# Machine-learning estimates for known or invented materials

We ran ML-r²SCANh on As16 Ba15 Ca8 Eu1 [P1, triclinic] and found that its E$_{f}$ is -1.38 eV atom⁻¹.
When Bi1 Li7 Te2 [I4/mmm, tetragonal] is calculated with ML-r²SCAN+rVV10, the conduction-band effective mass is 0.35 m0.
When Ni1 S6 [Pm-3m, cubic] is calculated with ML-r2SCAN (remark: without LO-TO splitting), the highest-frequency Γ mode without LO–TO splitting is 493 cm^-1.
When the Ni(100)/1L-ZrS$_{2}$ junction is calculated with ML-r²SCAN+rVV10 with HSE06 band edges (remark: this method failed a lab check), the electron Schottky barrier is 0.54 eV.
We ran ML-r²SCAN+rVV10 on the Pt$_{3}$Sn(111)/1L-antimonene junction and found that its unrelaxed separation energy per unit area is 1.66 J/m2.
When a (11-21) slab of Cr2 Sn6 Ta3 V1 [P6$_{4}$22, hexagonal] is calculated with ML-r2SCAN, the H adsorption energy (r2SCAN) is -0.86 eV.
When a film of VIr$_{3}$(110) on CaGa$_{2}$As$_{2}$(11-20) is calculated with ML-r²SCAN+rVV10 (remark: this method failed a lab check), the work of separation (WoS) is 3.20 J/m2.
We ran ML-r²SCAN+rVV10 on Cs1 La1 S2 [P1, triclinic] (at 300 K) and found that its phonon thermal conductivity of the isotopically pure crystal is 1.44 W/m·K.